Rough figures, taken from calculations and perturbed at random.

Approximate HSE06 trap level E<sub>t</sub> − E<sub>v</sub> (2+/+) for the P<sub>Si</sub>-N<sub>i</sub> associate in 4H-silicon carbide: about 0.45 eV.
As for Sc on Hf's site next to Si on Hf's site in monoclinic HfO2 (P21/c), the trap level E<sub>t</sub> − E<sub>v</sub> (0/−) with approximate HSE06 comes out at 1.03 eV.
The approximate PBE0 prediction for the trap level E<sub>t</sub> − E<sub>v</sub> (−/3−) of the Ga<sub>Al</sub>-Hf<sub>Al</sub> associate in corundum (alumina) (remark: some electrons of Ga_Al–Hf_Al(-3) may be the host's own) is 8.70 eV.
At the approximate HSE06 level, the trap level E<sub>t</sub> − E<sub>v</sub> (2+/+) for the La<sub>Zr</sub>-Sc<sub>Hf</sub> associate in ordered Hf<sub>0.5</sub>Zr<sub>0.5</sub>O<sub>2</sub> (Pc, monoclinic, an ordered alloy) (remark: the host may rearrange around La_Zr–Sc_Hf(+2); the host may rearrange around La_Zr–Sc_Hf(+1)) is about 0.6 eV.
The approximate HSE06 functional places the trap level E<sub>t</sub> − E<sub>v</sub> (+/0) for the C<sub>O</sub>-S<sub>O</sub> associate in α-quartz silica at about 3.31 eV.
System: the C<sub>O</sub>-F<sub>i</sub> associate in monoclinic zirconia (P2<sub>1</sub>/c, monoclinic) (remark: C_O–F_i(0) can rearrange into a lower defect; the host may rearrange around C_O–F_i(0); C_O–F_i(-1) can rearrange into a lower defect; the host may rearrange around C_O–F_i(-1); C_O–F_i can rearrange into a lower defect); functional: approximate HSE06; trap level E<sub>t</sub> − E<sub>v</sub> (0/−): 3.67 eV.
In the case of the Ti<sub>Si</sub>-Va<sub>C</sub> associate in 4H-silicon carbide, the trap level E<sub>t</sub> − E<sub>v</sub> (−/2−) from approximate r2SCAN is about 2.0 eV.
The trap level E<sub>t</sub> − E<sub>v</sub> (2+/0) that approximate HSE06 assigns to the P<sub>Ge</sub>-F<sub>i</sub> associate in zinc blende Si<sub>0.5</sub>Ge<sub>0.5</sub> (an ordered alloy) (remark: P_Ge–F_i(+2) can rearrange into a lower defect; at or just beyond a band edge in HSE06) is about 0.18 eV.
If approximate r2SCAN is used for the Cl<sub>O</sub>-Va<sub>O</sub> associate in baddeleyite (zirconia), the resulting trap level E<sub>t</sub> − E<sub>v</sub> (−/2−) is about 4.42 eV.
Estimated trap level E<sub>t</sub> − E<sub>v</sub> (3+/−) for the C<sub>O</sub>-Cl<sub>O</sub> associate in monoclinic zirconia (remark: a level of C_O–Cl_O may be missing) (approximate HSE06): 2.7 eV.
Within the approximate r2SCAN approximation, the trap level E<sub>t</sub> − E<sub>v</sub> (+/3−) for the Va<sub>Ti</sub>-H<sub>i</sub> associate in antiferrodistortive strontium titanate (remark: sensitive to the host's soft mode; the perfect host can distort, which the reference lacks; the host may rearrange around v_Ti–H_i(+1)) takes the value 0.10 eV.
For the Mn<sub>Ga</sub>-N<sub>i</sub> associate in gallium nitride (GaN), approximate r2SCAN gives the trap level E<sub>t</sub> − E<sub>v</sub> (+/0) as 0.90 eV.
